Approximate values from a learned model (not simulated directly):

With ML-r²SCAN, we obtain for Bi4PdCu [I422] a R at λ = 650 nm of 69.8 %.

Calculations on Au18Ag3CuLa2 [Fm-3m] with ML-r²SCAN yield a R at λ = 650 nm of 72.7 %.

With ML-r²SCAN, we obtain for CuMn3Po4 [I-42m] a R at λ = 650 nm of 26.5 %.

With ML-r²SCAN, we obtain for Sn2PdPtCa [Pmmm] a R at λ = 650 nm of 64.2 %.